Machine-learning estimates, not calculations

| compound | functional | remark | work of separation [J/m²] |
|---|---|---|---|
| tetragonal Cr5B3(101) on a tetragonal Sr2TiO4(001) substrate | surrogate r²SCAN+rVV10 | this method failed a lab check: work of separation | 1.59 |